film of orthorhombic ScGe(001) on α-Co2Si(001) by ML-r2SCAN+rVV10 (remark: this method failed a lab check) → work of interfacial separation 3.05 J/m²